According to ML-r2SCAN+rVV10 with HSE06 band edges, hexagonal Ti2InN(0001)/cubic ZnS(110) (remark: this method failed a lab check) has an electron barrier of 0.7 eV.
At the ML-r2SCAN+rVV10 with HSE06 band edges level, orthorhombic CuTe(001)/cubic GaAs(110) (remark: this method failed a lab check) shows an electron barrier of 1.0 eV.
According to ML-r2SCAN+rVV10 with HSE06 band edges, β′-TaRu(110)/tetragonal CdSiAs2(110) (remark: this method failed a lab check) has an electron barrier of 0.5 eV.
At the ML-r2SCAN+rVV10 with HSE06 band edges level, Cmcm CaAg(010) on Pnma CaZrO3(010) (remark: this method failed a lab check) shows an electron barrier of 0.8 eV.